Rough figures, taken from calculations and perturbed at random

According to approximate HSE06, the Y–vacancy complex (Y_{Hf}–V_{O}) in m-hafnium oxide has an ε(0/+) − Ev of 3.69 eV.